Values estimated by a neural network for known or invented materials.

monoclinic Sb2OS2 (space group C2/m) by ML-r²SCAN and r²SCAN+rVV10 -> clamped-ion polarisability 17.9 Å³ per formula unit
monoclinic SmPtF7 (space group P21/c) by ML-DFT-HSE06 -> clamped-ion polarisability 10.5 Å³ per formula unit
orthorhombic SnNb2O6 (space group Pmm2) by ML-DFT-HSE06 -> clamped-ion polarisability 17.5 Å³ per formula unit
monoclinic Tl2CuVSe4 (space group P2/c) by ML-DFT-HSE06 -> clamped-ion polarisability 35.9 Å³ per formula unit